Properties predicted by machine learning for possibly hypothetical materials:

EuFe₄Al₈(103) surface (space group I4/mmm, #139) was studied in ML-r2SCAN, where its surface energy equals 1.7 J/m2.

Within ML-r2SCAN, amorphous 62GeO₂·38PbO (remark: a learned potential made the glass) is found to have a static dielectric constant of 12.

Within ML-r2SCAN+rVV10, an IrTe₂ contact to single-layer MoSSe (Se side down) is found to have a unrelaxed work of separation of 0.3 J/m².

the amorphous Nb₀.₈Sn₀.₂O₂.₄/4H-SiC insulator-semiconductor interface was studied in ML-r2SCAN with hybrid band edges (remark: a learned potential made the glass; this method failed a lab check), where its electron barrier equals -0.2 eV.

MnInSi (space group Pnma) was studied in ML-r2SCAN, where its resistivity at 300 K equals 61 μΩ cm.

Pt₅AlP(103) surface (space group P4/mmm, #123) was studied in ML-r2SCAN, where its surface energy equals 1.7 J/m2.

Within ML-r2SCAN, Ag₂ZrIn(110) surface (space group Fm3̄m, #225) is found to have an adsorption energy of O by r2SCAN of -2.1 eV.

Within ML-HSE06+SOC, the InGaP (In content 37.5%)/In₀.₂₅Ga₀.₇₅As₀.₈₁₂₅P₀.₁₈₇₅ heterojunction, (001) orientation, at the in-plane lattice constant of GaAs (remark: this method failed a lab check) is found to have an electron barrier from the first layer into the second of -0.4 eV.

Within ML-r2SCAN, Y₇Al₄Te₂Pd₂Rh (space group Pc, #7) is found to have a shear modulus of 37 GPa.

Within ML-r2SCAN, Ti₁₅Zn₂Ir₁₀Rh₃ (space group R3̄, #148) is found to have a plasma frequency of 2.6 eV.

Within ML-HSE06+SOC, the In₀.₃₇₅Al₀.₄₃₇₅Ga₀.₁₈₇₅Sb/In₀.₃₁₂₅Al₀.₆₂₅Ga₀.₀₆₂₅Sb heterojunction, (001) orientation, at the in-plane lattice constant of GaSb (remark: this method failed a lab check) is found to have a hole barrier from the first layer into the second of 0.1 eV.

Within ML-HSE06+SOC, the AlAsP (P content 25%)/Si₀.₀₉₃₇₅Ge₀.₇₈₁₂₅Sn₀.₁₂₅ heterojunction, (110) orientation, at the in-plane lattice constant of Ge (remark: this method failed a lab check) is found to have a hole barrier from the first layer into the second of -1.5 eV.

Within ML-r2SCAN+rVV10, ZrCuLi₂(112) surface (space group I4/mmm, #139) is found to have a work function of 3.5 eV.

anti-Ruddlesden-Popper Ca₄P₂O was studied in ML-HSE06, where its electronic permittivity equals 6.3.

a Pd(100) contact to single-layer Bi₂Se₃ was studied in ML-r2SCAN+rVV10, where its unrelaxed work of separation equals 2.3 J/m².

The (113) surface of Mg2RhSi (space group P42/mmc) was studied in ML-r2SCAN, where its work function equals 3.8 eV.

Within ML-r2SCAN, ordered Sr₁.₅Ca₀.₅Ge(110) surface (space group P4₂/n, #86) (from the bulk band edges) is found to have an ionization potential of 2.6 eV.

BiGa₂O₃F₃ (space group P2₁2₁2, #18) was studied in ML-r2SCAN+rVV10, where its bulk modulus equals 112 GPa.

Within ML-r2SCAN, largely disordered Sc₃Ag on amorphous HfO₂, with 2 O/nm² at the interface (remark: a learned potential made the glass; this method failed a lab check) is found to have an effective work function of 3.4 eV.

The (111) surface of YZn4Sr (space group F-43m) was studied in an ML model of the study of adsorption in HSE06+D4 (starting from r2SCAN's structures), where its adsorption energy of NH3 by HSE06+D4 equals -0.9 eV.

Co₂Zn (space group P1̄, #2) was studied in ML-r2SCAN, where its shear modulus equals 65 GPa.

Within ML-r2SCAN, FrK3Ir2O6 (space group P-3) is found to have a shear modulus of 14 GPa.

P-4m2 InGaP2(112) [zincblende (110)] on Pm-3m HfIr3(110) was studied in ML-r2SCAN+rVV10 (remark: this method failed a lab check), where its work of separation equals 3.8 J/m².

R3m InGaZnO₄(112̄0) contacted by Im3̄m Na(100) was studied in ML-r2SCAN+rVV10 with HSE06 band edges (remark: this method failed a lab check), where its electron barrier equals -0.1 eV.